A fitted model's guesses for possibly hypothetical materials (not first-principles results):

Ta₄Ti₉Si₈ [R3̄c, rhombohedral] by ML-r2SCAN meta-GGA => plasma energy 2.12 eV
Ba3Al2W4 [C2/m], W migration by the interstitial mechanism, path: the easiest by ML-r2SCAN on a learned potential's paths => migration energy 0.96 eV